At the ML-DFT-r2SCAN level, amorphous Ta33Si26Ti21Zr20 oxide (remark: a learned potential made the glass) shows a static dielectric constant of 15.
According to ML-r2SCAN+rVV10, In in dilute solid solution in rhombohedral germanium (R-3m, No. 166) has a heat of solution from its element of 0.8 eV.
According to ML-DFT-r2SCAN, Sb in Co at 450 K has a free energy of segregation to grain boundaries of -0.7 eV.
According to ML-DFT-HSE06, orthorhombic CH6ClNO (Pbcm, No. 57) has a predicted band gap of 6.8 eV.
According to ML-DFT-r2SCAN, Ac3AuSn3 (C2/m) has a predicted band gap of 0.0 eV.
At the ML-r2SCANh level, triclinic CaMg3MnS5 (P-1, No. 2) shows an electronic permittivity of 5.2.
At the ML-DFT-HSE06 level, a (001)-oriented tetragonal lanthanum oxybromide surface (P4/nmm, No. 129) (from the bulk band edges) shows an ionization energy of 7.9 eV.
At the ML-DFT-HSE06 level, orthorhombic Sr2Si2O5(OH)2·H2O (Fdd2, No. 43) shows a predicted band gap of 6.8 eV.
According to ML-r2SCAN+rVV10, amorphous Nb67Si33 oxynitride with 11% N (remark: a learned potential made the glass) has a formation energy of -2.7 eV/atom.
At the ML-r2SCAN with HSE06 band edges level, the HfNi2Ga/GaAs(001) contact (remark: this method failed a lab check) shows an electron barrier of 0.5 eV.
According to ML-r2SCAN+rVV10, a (0001)-oriented rhombohedral Sc4Ni2Pt surface (R-3m, No. 166) has a work function of 2.9 eV.
At the ML-DFT-r2SCAN level, orthorhombic Sr2UO2(PO4)2 (Aem2, No. 39) shows a hole mass of 8 m_e.